Note: every value here is a machine-learned estimate of the named method's result; none was calculated or measured. Some random noise has been added.

For reference, the ML-estimated r²SCAN best-site segregation energy (interface minus semiconductor interior) for aluminum occupying one Si site at the interface that Si(111) forms with YTe (relaxed from COD 9008769) (remark: an idealized interface) is about -1.33 eV.
As for a substitutional phosphorus atom sitting between the Hf0.5Zr0.5O1.45N0.36 film and the Si(100) surface (remark: an idealized interface; a learned potential made the glass), the segregation energy with ML-estimated r²SCAN comes out at -1.32 eV.
For reference, the ML-estimated r²SCAN interfacial dopant segregation energy for the Zn_i defect at the buried interface of CoSi (FeSi type)-covered Si(110) (remark: an idealized interface) is -2.4 eV.
What does ML-estimated r²SCAN give for the interface segregation energy (referenced to the dopant inside the semiconductor, negative if the best interface site attracts it) of the sulfur-on-Si substitution at an interface site in the K/SiGe(110) stack (remark: an idealized interface)? -2.74 eV.
Here the dopant segregation energy (positive if the dopant prefers the semiconductor interior to every interface site) for an interstitial tungsten atom located at the Si(100)/WNi4 (relaxed from COD 1523560) boundary (remark: an idealized interface) is given by ML-estimated r²SCAN as -2.35 eV.
Question: For a single oxygen interstitial at the Si(100) face beneath a layer of Ga0.9Al0.1O1.5 (remark: an idealized interface; a learned potential made the glass), what is the interface segregation energy (lowest-energy interface site minus semiconductor bulk site) in ML-estimated r²SCAN? Answer: about -1.3 eV.
For substitutional tin at the boundary between Si(100) and a film of Mo3Ge (A15) (remark: an idealized interface), we find the ML-estimated r²SCAN energy of segregation (dopant at the optimal interface site minus dopant in the semiconductor) to be about -0.9 eV.
Using ML-estimated r²SCAN, we find that the segregation energy (negative when the best interface site is more stable than a site inside the semiconductor) for the Ga_Si substitutional defect placed at the Na-on-SiGe(100) interface (remark: an idealized interface) is about -0.2 eV.
The ML-estimated r²SCAN functional places the solute segregation energy (energy with the dopant at its preferred interface site less that with it in the semiconductor) for boron on the Ge sublattice located at the Ge(100)/LaPb3 boundary (remark: an idealized interface) at -0.4 eV.
